Machine-learning estimates, not calculations

hexagonal Pt$_{2}$B(0001)/cubic Cu$_{3}$Au(111); estimated r2SCAN+rVV10; work of separation W$_{sep}$: 3.74 J m⁻²
tetragonal W$_{2}$B(001)/orthorhombic AlInN$_{2}$(100) [wurtzite (11-20)]; estimated r2SCAN+rVV10 (remark: this method failed a lab check: work of separation); work of separation W$_{sep}$: 3.74 J m⁻²